Estimated by a model fitted to DFT

Within ML-predicted r²SCAN+rVV10, ThO2(111) covered by ScTe(10-10) (remark: this method failed a lab check: work of separation) is found to have a work of separation of 0.6 J/m².

Within ML-predicted r²SCAN+rVV10, RuP2(010) covered by ThRh3(111) (remark: this method failed a lab check: work of separation) is found to have a work of separation of 4.2 J/m².

NiSi2(111) covered by CoSn2(101) was studied in ML-predicted r²SCAN+rVV10, where its work of separation equals 1.7 J/m².

Within ML-predicted r²SCAN+rVV10, HoS(100) covered by PtGe2(110) is found to have a work of separation of 1.4 J/m².

Within ML-predicted r²SCAN+rVV10, P21/c MoO2(10-1) on R-3 NiTiO3(0001) (remark: this method failed a lab check: work of separation) is found to have a work of separation of 0.9 J/m².

Within ML-predicted r²SCAN+rVV10, Pm-3m LaPb3(111) on Fm-3m Ni(111) is found to have a work of separation of 2.6 J/m².

NbO(100) covered by Mg(10-11) was studied in ML-predicted r²SCAN+rVV10, where its work of separation equals 2.1 J/m².

Within ML-predicted r²SCAN+rVV10, TiSe2(0001) covered by Fe(110) is found to have a work of separation of 1.6 J/m².

Im-3m K(110) on P4/mmm FePt(001) was studied in ML-predicted r²SCAN+rVV10, where its work of separation equals 1.4 J/m².

B2O3(01-11) covered by ScSb(100) was studied in ML-predicted r²SCAN+rVV10 (remark: this method failed a lab check: work of separation), where its work of separation equals 0.3 J/m².

P4/mmm FePt(101) on I41/amd TbVO4(100) was studied in ML-predicted r²SCAN+rVV10 (remark: this method failed a lab check: work of separation), where its work of separation equals 1.1 J/m².

GdTaO4(001) covered by Cr5B3(001) was studied in ML-predicted r²SCAN+rVV10 (remark: this method failed a lab check: work of separation), where its work of separation equals 2.9 J/m².

Within ML-predicted r²SCAN+rVV10, Fm-3m K2Se(111) on P-3m1 SnS2(0001) is found to have a work of separation of 0.3 J/m².

the Cr(110)/Ti-terminated Ti2GaC(0001) (211 MAX type) interface was studied in ML-predicted r²SCAN+rVV10 (remark: this method has passed no lab check, and failed one on pairs that react), where its work of separation equals 4.4 J/m².

TiN(100) covered by WSi2(101) was studied in ML-predicted r²SCAN+rVV10, where its work of separation equals 1.7 J/m².

Within ML-predicted r²SCAN+rVV10, Cu(110) covered by HfSi(110) is found to have a work of separation of 3.2 J/m².

CdBr2(0001) covered by CoGe(001) was studied in ML-predicted r²SCAN+rVV10 (remark: this method failed a lab check: work of separation), where its work of separation equals 0.8 J/m².

TaGe2(0001) covered by ScAl3(111) was studied in ML-predicted r²SCAN+rVV10, where its work of separation equals 3 J/m².

LaCuOSe(100) covered by Li2S(110) was studied in ML-predicted r²SCAN+rVV10, where its work of separation equals 0.6 J/m².

Pt(111) on NbSi2(0001) (C40 structure) was studied in ML-predicted r²SCAN+rVV10 (remark: this method has passed no lab check, and failed one on pairs that react), where its work of separation equals 4.4 J/m².

Within ML-predicted r²SCAN+rVV10, monoclinic Ga2O3(100) covered by VFeSb(110) is found to have a work of separation of 1 J/m².

ScRh3(100) covered by Ta2C(0001) was studied in ML-predicted r²SCAN+rVV10, where its work of separation equals 6.4 J/m².

Within ML-predicted r²SCAN+rVV10, HfTe5(010) covered by body-centered cubic W(111) is found to have a work of separation of 1.9 J/m².

Within ML-predicted r²SCAN+rVV10, RuS2(100) covered by PrCd(100) (remark: this method failed a lab check: work of separation) is found to have a work of separation of 3.6 J/m².

BaF2(111) covered by Cr5B3(112) was studied in ML-predicted r²SCAN+rVV10 (remark: this method failed a lab check: work of separation), where its work of separation equals 1 J/m².

V(110) covered by MoB(001) was studied in ML-predicted r²SCAN+rVV10, where its work of separation equals 5.8 J/m².

Within ML-predicted r²SCAN+rVV10, I4/m Ti5Se4(100) on P63mc GaN(10-10) (remark: this method failed a lab check: work of separation) is found to have a work of separation of 0.7 J/m².

Within ML-predicted r²SCAN+rVV10, the Nb(110)/HfSi(111) (FeB type) interface (remark: this method has passed no lab check, and failed one on pairs that react) is found to have a work of separation of 3.6 J/m².

P-31m PbSb2O6(11-20) on F-43m ZnS(110) was studied in ML-predicted r²SCAN+rVV10, where its work of separation equals 1.1 J/m².

Within ML-predicted r²SCAN+rVV10, Ba2TiO4(10-1) covered by NdRhO3(100) is found to have a work of separation of 1.9 J/m².

Within ML-predicted r²SCAN+rVV10, LaCuOS(102) covered by Ni3Se2(10-11) (remark: this method failed a lab check: work of separation) is found to have a work of separation of 0.7 J/m².

Within ML-predicted r²SCAN+rVV10, Ir(001) on Ta2C(0001) (anti-CdI2 structure) (remark: this method has passed no lab check, and failed one on pairs that react) is found to have a work of separation of 7.4 J/m².